| Crystal | Symmetry | System | Functional | Remark | Result |
|---|---|---|---|---|---|
| amorphous GeSiSbTe (atomic ratio Ge:Si:Sb:Te = 23:12:33:32) | - | - | ML-r2SCAN+D3 | a learned potential made the glass | formation energy 0.07 eV/atom |
| cesium hexafluorozirconate | C2/c, monoclinic | (021) surface | ML-r2SCAN+rVV10 | - | ionization energy 7.56 eV |
| Cl8 H2 K1 Ta1 | Ima2, orthorhombic | - | ML-DFT-HSE06 | - | predicted band gap 3.96 eV |
| ScAl$_{3}$(111)/orthorhombic BiVO$_{4}$(001) | - | - | ML-r2SCAN+rVV10 with HSE06 band edges | this method failed a lab check | electron barrier 0.37 eV |